# Neural-network predictions

Calculations on the 1L arsenene/Ca2N interface with ML-r2SCAN+rVV10 yield an unrelaxed interfacial cleavage energy of 1.72 J m-2.

With ML-r2SCAN+rVV10, we obtain for the 1L WSSe (Se side down)/Al (110) interface an unrelaxed interfacial cleavage energy of 0.48 J m-2.

With ML-r2SCAN+rVV10, we obtain for monolayer α-In2Se3 (tetrahedral In down) on Td-MoTe2 an unrelaxed interfacial cleavage energy of 0.24 J m-2.

Calculations on the 1L TiS3/Ru (0001) interface with ML-r2SCAN+rVV10 yield an unrelaxed interfacial cleavage energy of 3.02 J m-2.

With ML-r2SCAN+rVV10, we obtain for monolayer antimonene on Ga(010) an unrelaxed interfacial cleavage energy of 0.97 J m-2.

Calculations on the 1L HfS2/NiAl (110) interface with ML-r2SCAN+rVV10 yield an unrelaxed interfacial cleavage energy of 0.57 J m-2.

Calculations on monolayer WSe2 on TiC(100) with ML-r2SCAN+rVV10 yield an unrelaxed interfacial cleavage energy of 0.43 J m-2.

Calculations on the 1L TiS3/Ir (110) interface with ML-r2SCAN+rVV10 yield an unrelaxed interfacial cleavage energy of 3.06 J m-2.

Calculations on monolayer ZrS3 on TiS2 with ML-r2SCAN+rVV10 yield an unrelaxed interfacial cleavage energy of 0.27 J m-2.

With ML-r2SCAN+rVV10, we obtain for the 1L WS2/Rh (110) interface an unrelaxed interfacial cleavage energy of 1.67 J m-2.

With ML-r2SCAN+rVV10, we obtain for the 1L WSSe (Se side down)/TiS2 interface an unrelaxed interfacial cleavage energy of 0.30 J m-2.

With ML-r2SCAN+rVV10, we obtain for the 1L arsenene/Re (10-10) interface an unrelaxed interfacial cleavage energy of 3.56 J m-2.

With ML-r2SCAN+rVV10, we obtain for monolayer MoSi2N4 on TiC(100) an unrelaxed interfacial cleavage energy of 0.39 J m-2.

Calculations on monolayer BiOCl on Tl(10-10) with ML-r2SCAN+rVV10 yield an unrelaxed interfacial cleavage energy of 0.30 J m-2.

With ML-r2SCAN+rVV10, we obtain for the 1L ZrS2/ZrSiTe interface an unrelaxed interfacial cleavage energy of 0.26 J m-2.

Calculations on the 1L α-In2Se3 (octahedral In down)/Os (0001) interface with ML-r2SCAN+rVV10 yield an unrelaxed interfacial cleavage energy of 2.54 J m-2.

Calculations on monolayer α-In2Se3 (octahedral In down) on Pb(100) with ML-r2SCAN+rVV10 yield an unrelaxed interfacial cleavage energy of 0.48 J m-2.

With ML-r2SCAN+rVV10, we obtain for the 1L HfSe2/TiSe2 interface an unrelaxed interfacial cleavage energy of 0.25 J m-2.

With ML-r2SCAN+rVV10, we obtain for the 1L PbI2/ZrSiTe interface an unrelaxed interfacial cleavage energy of 0.19 J m-2.

With ML-r2SCAN+rVV10, we obtain for monolayer WSe2 on Ti3C2Cl2 an unrelaxed interfacial cleavage energy of 0.28 J m-2.

With ML-r2SCAN+rVV10, we obtain for the 1L HfS2/Ti (10-10) interface an unrelaxed interfacial cleavage energy of 3.45 J m-2.

With ML-r2SCAN+rVV10, we obtain for monolayer PbI2 on RuAl(110) an unrelaxed interfacial cleavage energy of 1.23 J m-2.

With ML-r2SCAN+rVV10, we obtain for the 1L GaS/IrTe2 interface an unrelaxed interfacial cleavage energy of 0.24 J m-2.

With ML-r2SCAN+rVV10, we obtain for monolayer PbI2 on Pt3Sn(111) an unrelaxed interfacial cleavage energy of 0.34 J m-2.

With ML-r2SCAN+rVV10, we obtain for the 1L BiOCl/Al (100) interface an unrelaxed interfacial cleavage energy of 0.23 J m-2.

Calculations on monolayer PdSe2 on VSe2 with ML-r2SCAN+rVV10 yield an unrelaxed interfacial cleavage energy of 0.29 J m-2.

Calculations on the 1L GeS/Cu3Au (111) interface with ML-r2SCAN+rVV10 yield an unrelaxed interfacial cleavage energy of 1.00 J m-2.

With ML-r2SCAN+rVV10, we obtain for the 1L BiOCl/Zn (0001) interface an unrelaxed interfacial cleavage energy of 0.28 J m-2.

With ML-r2SCAN+rVV10, we obtain for the 1L BiOBr/In (001) interface an unrelaxed interfacial cleavage energy of 0.29 J m-2.

With ML-r2SCAN+rVV10, we obtain for the 1L BiOBr/Sn (101) interface an unrelaxed interfacial cleavage energy of 0.26 J m-2.

With ML-r2SCAN+rVV10, we obtain for the 1L BiOI/TiTe2 interface an unrelaxed interfacial cleavage energy of 0.22 J m-2.

With ML-r2SCAN+rVV10, we obtain for the 1L WS2/NiSi2 (110) interface an unrelaxed interfacial cleavage energy of 0.36 J m-2.